Estimated by a model fitted to DFT

{"formula": "SiC", "sg": "P63mc", "case": "Ni migration by the interstitial mechanism, 4H, charge +1", "xc": "ML-predicted DFT-HSE06", "migration barrier [eV]": 1.72}